ML-r2SCAN with HSE06 band edges predicts that a film of Ti$_{3}$Au on GaAs (110) (remark: this method failed a lab check) has an electron injection barrier of 0.50 eV.